Estimated by a model fitted to DFT

surrogate HSE06 gives Al on Si's site next to interstitial N in 4H-SiC (P63mc) a binding energy (positive if they attract) (Al_Si(0) + N_i(+1) → Al_Si–N_i(+1)) of 1.39 eV.

ML-estimated HSE06 gives the (Te_N + Mg_Ga) complex in wurtzite GaN a binding energy (positive if they attract) (Fermi level at the valence band's top) of 1.8 eV.

ML-HSE06 predicts that the (Ni_i + F_O) complex in baddeleyite-type HfO2 has a binding energy (positive if they attract) (F_O(+1) + Ni_i(+2) → F_O–Ni_i(+3)) of -0.46 eV.

surrogate HSE06 predicts that the (Fe_i + Ag_Sc) complex in C-type Sc2O3 has a binding energy (positive if they attract) (Ag_Sc(-2) + Fe_i(0) → Ag_Sc–Fe_i(-2)) of 0.51 eV.

ML-estimated HSE06 predicts that the (Si_Al + Fe_Al) complex in wurtzite AlN (#186) has a binding energy (positive if they attract) (Fe_Al(-1) + Si_Al(+1) → Fe_Al–Si_Al(0)) of 0.7 eV.

ML-predicted HSE06 gives the (Li_i + N_O) complex in monoclinic ZrO2 (#14) a binding energy (positive if they attract) (N_O(-1) + Li_i(+1) → N_O–Li_i(0)) of 0.37 eV.

ML-estimated HSE06 gives the (K_i + Si_In) complex in bixbyite In2O3 (#206) a binding energy (positive if they attract) (Fermi level at the host's own trapped hole's level) of 0.1 eV.

ML-estimated HSE06 gives Fe on Ga's site next to P on O's site in beta-Ga2O3 (C2/m) a binding energy (positive if they attract) (Fe_Ga(0) + P_O(0) → Fe_Ga–P_O(0)) of 0.36 eV.

ML-HSE06 gives the (C_Zn + As_Zn) complex in zinc-blende ZnTe a binding energy (positive if they attract) (Fermi level at mid-gap) of 0.51 eV.

surrogate HSE06 gives N on O's site next to interstitial Cu in cubic Y2O3 (Ia-3) a binding energy (positive if they attract) (Fermi level at mid-gap) of 0.94 eV.

ML-estimated HSE06 predicts that the (Sr_Sn + Na_Sn) complex in α-SnO (#129) has a binding energy (positive if they attract) (Na_Sn(-1) + Sr_Sn(0) → Na_Sn–Sr_Sn(-1)) of 0 eV.

ML-HSE06 predicts that Se on Si's site next to interstitial Fe in diamond cubic Si (Fd-3m) has a binding energy (positive if they attract) (Se_Si(0) + Fe_i(0) → Se_Si–Fe_i(0)) of 0.57 eV.

ML-HSE06 gives Zn on Si's site next to interstitial Cu in Si2N2O (Cmc21) a binding energy (positive if they attract) (Zn_Si(0) + Cu_i(+1) → Zn_Si–Cu_i(+1)) of 2.2 eV.

ML-HSE06 gives the (Cl_i + Si_O) complex in θ-Al2O3 a binding energy (positive if they attract) (Si_O(+4) + Cl_i(+1) → Si_O–Cl_i(+5)) of -0.01 eV.

ML-estimated HSE06 predicts that the (Cl_i + Cu_Mg) complex in MgO (#225) has a binding energy (positive if they attract) (between neutral defects) of 1.13 eV.

ML-estimated HSE06 predicts that the (Sc_In + Sc_Ga) complex in InGaZnO4 (#10) (an ordered alloy) has a binding energy (positive if they attract) (Sc_Ga(0) + Sc_In(+1) → Sc_Ga–Sc_In(+1)) of 0.11 eV.

estimated HSE06 predicts that the (Li_i + Br_Te) complex in zinc-blende CdTe (#216) has a binding energy (positive if they attract) (Br_Te(+1) + Li_i(+1) + 2 e⁻ → Br_Te–Li_i(0)) of -0.04 eV.

ML-HSE06 gives the (Mn_i + Li_Ce) complex in ceria (CeO2) (#225) a binding energy (positive if they attract) (Li_Ce(-3) + Mn_i(+1) → Li_Ce–Mn_i(-2)) of 1.81 eV.

estimated HSE06 predicts that the (Mn_i + C_Si) complex in beta-Si3N4 (#176) has a binding energy (positive if they attract) (C_Si(-2) + Mn_i(-1) → C_Si–Mn_i(-3)) of 2.95 eV.

ML-HSE06 predicts that the (Zn_Ge + Al_Ge) complex in diamond-cubic Ge (#227) has a binding energy (positive if they attract) (Al_Ge(-1) + Zn_Ge(-2) + h⁺ → Al_Ge–Zn_Ge(-2)) of -0.41 eV.

ML-predicted HSE06 gives the (Cu_i + Be_In) complex in CuAu-type In0.5Ga0.5As (an ordered alloy) a binding energy (positive if they attract) (between neutral defects) of 1.1 eV.

ML-estimated HSE06 predicts that the (Sn_Ga + Ba_Ga) complex in zinc-blende GaAs (#216) has a binding energy (positive if they attract) (Ba_Ga(0) + Sn_Ga(+1) → Ba_Ga–Sn_Ga(+1)) of 0.11 eV.

estimated HSE06 gives the (Si_W + B_W) complex in 2H-WSe2 a binding energy (positive if they attract) (B_W(-2) + Si_W(-1) → B_W–Si_W(-3)) of -0.26 eV.

ML-estimated HSE06 gives the (Li_i + Li_i) complex in ordered Hf0.5Zr0.5O2 (#7) (an ordered alloy) a binding energy (positive if they attract) (Li_i(+1) + Li_i(+1) → Li_i–Li_i(+2)) of -0.07 eV.

estimated HSE06 predicts that the (Li_i + Li_i) complex in anatase TiO2 has a binding energy (positive if they attract) (between neutral defects) of -0.03 eV.

ML-predicted HSE06 predicts that As on C's site next to interstitial Cu in C (Fd-3m) has a binding energy (positive if they attract) (As_C(+1) + Cu_i(0) → As_C–Cu_i(+1)) of 0.18 eV.

estimated HSE06 predicts that Ag on Si's site next to interstitial Cl in HfSiO4 (I41/amd) has a binding energy (positive if they attract) (Fermi level at mid-gap) of 2.06 eV.

surrogate HSE06 predicts that Cu on Si's site next to interstitial Li in α-quartz SiO2 (P3221) has a binding energy (positive if they attract) (Cu_Si(-1) + Li_i(+1) → Cu_Si–Li_i(0)) of 1.91 eV.